# A fitted model's guesses for materials that may not exist

When interstitial O in Ca3MoO6 in R-3 (in the growth that favours it most) is calculated with ML-r2SCAN with HSE06 band edges (remark: further charges may be stable), the defect formation energy with EF halfway between the VBM and CBM is 2.19 eV.
When Y3Si5 on GaN(000-1) is calculated with ML-DFT-r2SCAN, the γ_int is 0.26 J m-2.
When amorphous Si71Ti16Al13 oxide is calculated with ML-r2SCAN+rVV10 (remark: a learned potential made the glass), the density is 2.43 g/cm³.
We ran ML-DFT-r2SCAN on the (110) Mn₂Cu₅Ni₅Ag₂Se₁₆ surface in I-42m and found that its workfunction is 5.55 eV.
We ran an ML model of a dielectric-dependent hybrid + SOC on the NaNbₓSb₁₋ₓO₃ (x = 0.5)/KₓNa₁₋ₓNbO₃ (x = 0.5) heterojunction, strained to SrTiO₃ (001) (remark: this method failed a lab check) and found that its conduction band discontinuity ΔEc (positive if higher in K₀.₅Na₀.₅NbO₃) is -1.18 eV.
We ran ML-r2SCAN with HSE06's shift on melt-quenched amorphous arsenic-antimony-selenium (15 at.% As, 24 at.% Sb and 61 at.% Se) (remark: a learned potential made the glass; this method failed a lab check) and found that its estimated Tauc optical gap is 1.40 eV.
We ran ML-DFT-r2SCAN on Ag2HfTiO5 in Cmm2 and found that its compression modulus is 135 GPa.
We ran ML-r2SCAN+rVV10 on monoclinic Al₂O₃(100) grown on TiSi₂(010) (Cmcm) (remark: this method failed a lab check) and found that its work of interfacial separation is 1.10 J m-2.
We ran an ML model of a dielectric-dependent hybrid + SOC on the β-AlInₓGa₁₋ₓO₃ (x = 0.5)/β-(AlₓGa₁₋ₓ)₂O₃ (x = 0.375) heterojunction, strained to β-Ga₂O₃ (−201) (remark: this method failed a lab check) and found that its valence band discontinuity ΔEv (positive if higher in β-AlIn₀.₅Ga₀.₅O₃) is 0.35 eV.
When ErPt₂Sn in Pnma is calculated with ML-DFT-r2SCAN, the room-temperature resistivity is 53 μΩ cm.
We ran ML-HSE06 + SOC on the GaP/AlₓGa₁₋ₓAs (x = 0.1875) heterojunction, strained to Al₀.₉₃₇₅Ga₀.₀₆₂₅As (001) (remark: this method failed a lab check) and found that its conduction band discontinuity ΔEc (positive if higher in Al₀.₁₈₇₅Ga₀.₈₁₂₅As) is 0.11 eV.
We ran ML-r2SCAN+rVV10 on cubic LiF(100) grown on tetragonal ZnGeP₂(100) (remark: this method failed a lab check) and found that its work of interfacial separation is 0.19 J m-2.
We ran ML-r2SCAN+rVV10 on B₁₆H₁₅NO₃ in P-1 and found that its electron band mass is 8.0 m_e.
We ran ML-DFT-r2SCAN on the (100) surface of Be2SiS2Br4 in Ibam and found that its ionization potential (IP) is 6.61 eV.
We ran ML-DFT-r2SCAN on K₂Sn₂O₃ in R32 and found that its average linear thermal expansivity at T = 300 K is 18.8 10⁻⁶/K.
When O-site N in Sr₂GeO₄ in Pna2₁ (in the growth regime where the defect forms most readily) is calculated with ML-r2SCAN with HSE06 band edges (remark: further charges may be stable), the defect formation energy with EF halfway between the VBM and CBM is 2.18 eV.
We ran ML-DFT-r2SCAN on Bi2ZnO4 in C2/m and found that its r2SCAN electronic dielectric constant is 5.54.
We ran ML-DFT-r2SCAN on the (102) WGe surface in P4/mmm and found that its workfunction is 4.56 eV.
When Cd(0001) on top of LiNbO₃(11−20) is calculated with ML-r2SCAN+rVV10 (remark: this method failed a lab check), the work of separation (WoS) is 0.43 J m-2.
When an O self-interstitial in Ca₂Hf₃O₈ in C2/m (in the growth regime where the defect forms most readily) is calculated with ML-r2SCAN with HSE06 band edges (remark: further charges may be stable), the defect formation energy with EF halfway between the VBM and CBM is 1.61 eV.
When amorphous Al56Mo23Mg21 oxide is calculated with ML-r2SCAN+rVV10 (remark: a learned potential made the glass), the E is 109 GPa.
When SrCrF₆ in R-3 is calculated with ML-r2SCAN+U, the hole mass is 13.4 m_e.
When melt-quenched amorphous Mg₂₁.₃Si₁₂.₉La₇.₅O₅₈.₃ is calculated with ML-DFT-r2SCAN (remark: a learned potential made the glass), the ΔE_form is -3.10 eV atom⁻¹.
We ran ML-DFT-r2SCAN on the (110) CrZn₇ surface in Fm-3m and found that its ΔE_ads(NH₃) at the r²SCAN level is -0.73 eV.